## monoclinic C2Te2F6 in #14, H in an interstitial position (H_i)
an ML model of the study of a defect (r2SCAN+rVV10, against HSE06's band edges) results
remark: further charges may be stable
defect's formation energy in mid-gap, under the growth that favours it: 1.16 eV

## hexagonal Hf (hafnium) in #191, dilute Mn dopant
ML-DFT (r2SCAN) results
heat of solution from its element: 0.48 eV

## Co(0001)/fluorite-type SrF2(111) stack
ML-r2SCAN+rVV10 results
remark: this method failed a lab check
work of separation: 0.50 J/m²

## V(110)/C-terminated antiperovskite-type Ti3AlC(001) stack
ML-r2SCAN+rVV10 results
remark: this method failed a lab check
work of separation: 4.40 J/m²